Estimates from a network trained on simulations for real and hypothetical materials (not first-principles results).

ML-HSE06 hybrid DFT predicts that monoclinic La2CuSnRuO10 (space group P2_1/c) has an estimated band gap of 1.33 eV.
ML-HSE06 hybrid DFT gives cubic Rb4VSe4 (space group P-43n) an estimated band gap of 1.87 eV.
ML-HSE06 hybrid DFT gives tetragonal CrGeF6 (space group P4_222) an estimated band gap of 3.84 eV.
ML-HSE06 hybrid DFT gives InIr3Te2Se3 (space group P212121) an estimated band gap of 0.89 eV.